Surrogate-model predictions

We ran ML-HSE06 hybrid DFT on a Lu<sub>Hf</sub>-Ni<sub>i</sub> pair in monoclinic HfO<sub>2</sub> in P2<sub>1</sub>/c and found that its binding energy of the complex for neutral defects (positive means attraction) is 3.28 eV.
When a F<sub>Si</sub>-Ti<sub>Si</sub> pair in 4H-SiC is calculated with ML-predicted HSE06 hybrid DFT (remark: shallow levels aren't counted), the (+1/0) charge transition level above the VBM is 1.76 eV.
We ran ML-estimated HSE06 hybrid DFT on a P<sub>Al</sub>-Mn<sub>i</sub> pair in corundum (Al<sub>2</sub>O<sub>3</sub>) and found that its binding energy of the complex for P<sub>Al</sub><sup>0</sup> + Mn<sub>i</sub><sup>0</sup> -> (P<sub>Al</sub>-Mn<sub>i</sub>)<sup>0</sup> (positive means attraction) is 2.05 eV.
We ran ML-HSE06 hybrid DFT on Cl on O's site next to Hf on Zr's site in monoclinic ZrO2 in P21/c and found that its binding energy of the complex for Cl<sub>O</sub><sup>+3</sup> + Hf<sub>Zr</sub><sup>0</sup> -> (Cl<sub>O</sub>-Hf<sub>Zr</sub>)<sup>+3</sup> (positive means attraction) is -0.04 eV.